triclinic Ti8Nb2Rb4O23 [P-1, triclinic]
functional: ML-r²SCAN shifted to the HSE06 gap
predicted onset above band gap: 0.085 eV

monoclinic ordered Sr0.125Ca0.875BeO2 [Cm, monoclinic]
functional: ML-r²SCANh
density: 3.29 g/cm³

orthorhombic MoO3 [Pna21, orthorhombic], Rh(i), in the growth that favours it most
functional: ML-r²SCAN with HSE06 band edges
remark: further charges may be stable
formation energy with Fermi level at valence band top (charge +1): 0.23 eV

rhombohedral Hf2Tl6O7 [R-3m, rhombohedral]
functional: ML-r²SCAN with spin–orbit coupling
r2SCAN gap with the coupling: 1.47 eV

monoclinic TbAsO4 [P21/c, monoclinic]
functional: ML-r²SCAN
remark: 4f levels left out
predicted least direct gap slope with log volume: -4.46 eV

monoclinic Cu3Pd4As2 [C2/m, monoclinic]
functional: ML-r²SCAN
interband ε2 (0.75 eV): 48.3

tetragonal FeSiAs [P4/nmm, tetragonal]
functional: ML-r²SCAN
Young's modulus: 236 GPa

trigonal Sc4GeNBi [P3m1, trigonal]
functional: ML-r²SCAN
states at the Fermi level: 0.527 per eV per atom

orthorhombic Nb4Pt4Zr3 [Immm, orthorhombic]
functional: ML-r²SCAN
reflectance (450 nm): 53.4 %

monoclinic TlCsGeBr4 [P21/m, monoclinic]
functional: ML-r²SCAN+rVV10
predicted least direct gap with spin-orbit coupling: 2.84 eV

hexagonal SnBaAsO [P63mc, hexagonal]
functional: ML-r²SCAN+rVV10
interband ε2 (0.75 eV): 0.81

tetragonal Ca2Rb3I2Cl5 [I4/mmm, tetragonal]
functional: ML-r²SCAN+rVV10
hole mass (in the ab plane): 2.95 m_e